# Output of a DFT surrogate for known or invented materials (not calculations)

Crystal; Space group; Theory; Result
Y2PtSn; P4/mmm; ML-r2SCAN; total DOS at the Fermi energy calculated with SOC 0.450 per eV per atom
CeCu4As3; P4/mmm; ML-r2SCAN; imaginary dielectric function ε_2 (interband only) at 1.5 eV 20.1